film of crystalline BaW on amorphous ZrO2 by ML-r2SCAN meta-GGA (remark: a learned potential made the glass) -> work of separation W_sep without relaxation 2.87 J m-2
BaZr on amorphous Al2O3 with 7 O/nm² between them by ML-r2SCAN meta-GGA (remark: a learned potential made the glass) -> work of separation W_sep without relaxation 2.28 J m-2
TiSi on amorphous ZrO2 by ML-r2SCAN meta-GGA (remark: a learned potential made the glass) -> work of separation W_sep without relaxation 2.46 J m-2
film of Ba3Au on amorphous ZrO2, interfacial oxygen 4.5 nm⁻² by ML-r2SCAN meta-GGA (remark: a learned potential made the glass) -> work of separation W_sep without relaxation 2.98 J m-2